Estimated by a model fitted to DFT

Crystal; System; Method; Binding energy (positive if they attract) (Fermi level at mid-gap) [eV]
m-HfO2; substitutional Sr on the Hf site directly beside the As_Hf substitutional defect; ML-estimated HSE06; 1.09